Rough figures, taken from calculations and perturbed at random.

For the interfacial segregation energy relative to bulk GaAs of carbon occupying the arsenic site at the boundary between the Al0.25Ga0.75As layer and the underlying GaAs(001) (0.78 × 10¹⁴ atoms per square centimeter), approximate DFT (r2SCAN) yields -0.14 eV.
For reference, the approximate hybrid DFT (HSE06) ΔE_seg (bulk Si → interface) for substitutional Mg on Ge or Si sites at the Ge/Si(110) interface (1.59 × 10¹⁴ atoms per square centimeter) is about -1.02 eV.
Turning to H as an interstitial at the interface of In0.5Ga0.5As on InP(001) (1.43×10¹⁴ per cm²), the approximate DFT (r2SCAN) interfacial segregation energy relative to bulk In0.5Ga0.5As amounts to 0.00 eV.
Modelling C substituting for Ge or Si at the Si0.75Ge0.25/Si(110) heterointerface (1.19 × 10¹⁴ atoms per square centimeter) (remark: the alloy is an ordered stand-in) with approximate DFT (r2SCAN), one finds that the ΔE_seg (bulk Si → interface) is -0.08 eV.
Q: What is the approximate DFT (r2SCAN) ΔE_seg (bulk Si → interface) for Sb substituting for Ge or Si at the Si0.5Ge0.5/Si(110) heterointerface (1.19 × 10¹⁴ atoms per square centimeter) (remark: the alloy is an ordered stand-in)? A: about -0.03 eV.
The approximate DFT (r2SCAN) value of the interfacial segregation energy relative to bulk In0.5Ga0.5As for F_i at the In0.5Ga0.5As/InP(001) heterointerface (1.43 × 10¹⁴ atoms per square centimeter) is about -0.33 eV.
For Be substituting for Al or Ga at the Al0.5Ga0.5As/GaAs(001) interface (1.56 × 10¹⁴ atoms per square centimeter), the approximate hybrid DFT (HSE06) interfacial segregation energy relative to bulk Al0.5Ga0.5As is -0.1 eV.
In this work, the interfacial segregation energy relative to bulk GaAs for Ge substituting for Al or Ga at the Al0.5Ga0.5As/GaAs(001) interface (1.56 × 10¹⁴ atoms per square centimeter) at the approximate hybrid DFT (HSE06) level is about 0.0 eV.
Density functional theory with approximate DFT (r2SCAN) puts the interfacial segregation energy relative to bulk In0.5Al0.5As for Ge substituting for Al or In at the In0.5Al0.5As/InP(001) interface (1.43 × 10¹⁴ atoms per square centimeter) at about -0.03 eV.
